Surrogate-model predictions

Formula; Theory; Remark; Interface separation energy [J/m²]
P42/mnm chromium dioxide (110)/I4/m digallium pentatelluride (100); ML-predicted r2SCAN+rVV10; this method failed a lab check: work of separation; 0.54
P4/mmm titanium aluminide (110)/P-3m1 SrZn2P2(10-11); ML-predicted r2SCAN+rVV10; this method failed a lab check: work of separation; 1.39